Within ML-r2SCAN meta-GGA, the (112) surface of Be8Sn7SiAs16 [I-4] is found to have a specific surface energy of 0.9 J m-2.